Output of a DFT surrogate for possibly hypothetical materials.

[ML-DFT-r2SCAN] Ti10P6C (space group P-31m): plasma frequency = 2.4 eV